ML estimates for real and hypothetical materials (not first-principles results):

stack with a mixed oxide of tellurium (75%) and calcium (25%) between amorphous SiO2 and amorphous HfO2 by ML-r²SCAN (remark: a learned potential made the glass; this method failed a lab check; the HfO2 is largely crystalline) → threshold voltage shift ΔVth -0.81 V
amorphous SiO2/HfO2 stack with a layer of titanium oxide by ML-r²SCAN (remark: a learned potential made the glass; this method failed a lab check; the HfO2 is largely crystalline) → threshold voltage shift ΔVth -0.09 V
amorphous SiO2/HfO2 with an oxide layer of 75% Cs and 25% Ce by ML-r²SCAN (remark: a learned potential made the glass; this method failed a lab check; the HfO2 is largely crystalline) → threshold voltage shift ΔVth -1.64 V
stack with a mixed oxide of yttrium (75%) and beryllium (25%) between amorphous SiO2 and amorphous HfO2 by ML-r²SCAN (remark: a learned potential made the glass; this method failed a lab check; the HfO2 is largely crystalline) → threshold voltage shift ΔVth -0.30 V
amorphous SiO2/HfO2 with an oxide layer of 50% Lu and 50% Pa by ML-r²SCAN (remark: a learned potential made the glass; this method failed a lab check; the HfO2 is largely crystalline) → threshold voltage shift ΔVth -0.09 V
stack with a mixed oxide of cerium (50%) and thallium (50%) between amorphous SiO2 and amorphous HfO2 by ML-r²SCAN (remark: a learned potential made the glass; this method failed a lab check; the HfO2 is largely crystalline) → threshold voltage shift ΔVth -0.68 V
amorphous SiO2/HfO2 with an oxide layer of 50% Ce and 50% P by ML-r²SCAN (remark: a learned potential made the glass; this method failed a lab check; the HfO2 is largely crystalline) → threshold voltage shift ΔVth -0.58 V
stack with a mixed oxide of aluminum (50%) and vanadium (50%) between amorphous SiO2 and amorphous HfO2 by ML-r²SCAN (remark: a learned potential made the glass; this method failed a lab check; the HfO2 is largely crystalline) → threshold voltage shift ΔVth 0.03 V
stack with a mixed oxide of carbon (75%) and vanadium (25%) between amorphous SiO2 and amorphous HfO2 by ML-r²SCAN (remark: a learned potential made the glass; this method failed a lab check; the HfO2 is largely crystalline) → threshold voltage shift ΔVth -0.45 V
stack with a mixed oxide of titanium (75%) and magnesium (25%) between amorphous SiO2 and amorphous HfO2 by ML-r²SCAN (remark: a learned potential made the glass; this method failed a lab check; the HfO2 is largely crystalline) → threshold voltage shift ΔVth -0.13 V
stack with a mixed oxide of phosphorus (75%) and holmium (25%) between amorphous SiO2 and amorphous HfO2 by ML-r²SCAN (remark: a learned potential made the glass; this method failed a lab check; the HfO2 is largely crystalline) → threshold voltage shift ΔVth -0.40 V
amorphous SiO2/HfO2 with an oxide layer of Tl by ML-r²SCAN (remark: a learned potential made the glass; this method failed a lab check; the HfO2 is largely crystalline) → threshold voltage shift ΔVth -1.16 V
stack with a mixed oxide of thorium (75%) and gallium (25%) between amorphous SiO2 and amorphous HfO2 by ML-r²SCAN (remark: a learned potential made the glass; this method failed a lab check; the HfO2 is largely crystalline) → threshold voltage shift ΔVth -0.29 V
amorphous SiO2/HfO2 with an oxide layer of 50% Ba and 50% La by ML-r²SCAN (remark: a learned potential made the glass; this method failed a lab check; the HfO2 is largely crystalline) → threshold voltage shift ΔVth -1.06 V
stack with a mixed oxide of europium (50%) and mercury (50%) between amorphous SiO2 and amorphous HfO2 by ML-r²SCAN (remark: a learned potential made the glass; this method failed a lab check; the HfO2 is largely crystalline) → threshold voltage shift ΔVth -0.71 V
amorphous SiO2/HfO2 with an oxide layer of 75% Li and 25% Eu by ML-r²SCAN (remark: a learned potential made the glass; this method failed a lab check; the HfO2 is largely crystalline) → threshold voltage shift ΔVth -0.77 V
amorphous SiO2/HfO2 with an oxide layer of 75% Ta and 25% Te by ML-r²SCAN (remark: a learned potential made the glass; this method failed a lab check; the HfO2 is largely crystalline) → threshold voltage shift ΔVth -0.53 V
amorphous SiO2/HfO2 with an oxide layer of 50% Lu and 50% Yb by ML-r²SCAN (remark: a learned potential made the glass; this method failed a lab check; the HfO2 is largely crystalline) → threshold voltage shift ΔVth -0.26 V
stack with a mixed oxide of praseodymium (75%) and beryllium (25%) between amorphous SiO2 and amorphous HfO2 by ML-r²SCAN (remark: a learned potential made the glass; this method failed a lab check; the HfO2 is largely crystalline) → threshold voltage shift ΔVth -0.49 V
stack with a mixed oxide of aluminum (50%) and neodymium (50%) between amorphous SiO2 and amorphous HfO2 by ML-r²SCAN (remark: a learned potential made the glass; this method failed a lab check; the HfO2 is largely crystalline) → threshold voltage shift ΔVth -0.31 V
stack with a mixed oxide of cesium (75%) and calcium (25%) between amorphous SiO2 and amorphous HfO2 by ML-r²SCAN (remark: a learned potential made the glass; this method failed a lab check; the HfO2 is largely crystalline) → threshold voltage shift ΔVth -1.98 V
stack with a mixed oxide of uranium (75%) and beryllium (25%) between amorphous SiO2 and amorphous HfO2 by ML-r²SCAN (remark: a learned potential made the glass; this method failed a lab check; the HfO2 is largely crystalline) → threshold voltage shift ΔVth -0.14 V
amorphous SiO2/HfO2 with an oxide layer of 75% Ta and 25% B by ML-r²SCAN (remark: a learned potential made the glass; this method failed a lab check; the HfO2 is largely crystalline) → threshold voltage shift ΔVth -0.21 V
stack with a mixed oxide of tin (75%) and thallium (25%) between amorphous SiO2 and amorphous HfO2 by ML-r²SCAN (remark: a learned potential made the glass; this method failed a lab check; the HfO2 is largely crystalline) → threshold voltage shift ΔVth -0.33 V